Calculated results with some random noise added

The +2 state of the Ca interstitial in SrTiO3 in I4/mcm (tetragonal) was studied in approximate r2SCAN, where its activation energy for migration (in all three dimensions) equals 1.33 eV.
Within approximate HSE06, C replacing a N atom in wurtzite GaN in P63mc is found to have a thermodynamic +1/0 level above the valence band of 0.56 eV.
Interstitial Ag diffusion in GeO2 in P42/mnm (rutile, charge +1) was studied in approximate r2SCAN, where its long-range migration barrier (along [0 0 1]) equals 0.46 eV.
Diffusing Pd interstitials with charge 0 in GaSb in F-43m (zinc-blende) was studied in approximate HSE06, where its diffusion barrier (in all three dimensions) equals 0.33 eV.